Crystal & Space group & Method & Plasma frequency [eV] \\
\hline
SrZn2Ga5 & Immm & ML-r²SCAN & 5.53 \\